Surrogate-model predictions

ML-HSE06 run on Y3AsO7 (010) (space group Cmcm), from the bulk band edges finished: ionization energy = 6.7 eV
ML-r²SCAN run on Ti4Cr2O11F (space group Pmm2) finished: shear modulus = 102 GPa
ML-r²SCAN+rVV10 with HSE06 band edges run on W2MoN6 (space group P-6m2), point defect N_W, at the allowed chemical potentials that minimize its formation energy (remark: further charges may be stable) finished: formation energy with Fermi level in mid gap = 6.5 eV
ML-r²SCAN run on Cs2RbNa6As3 (011) (space group Pmmn) finished: ionization energy = 2.0 eV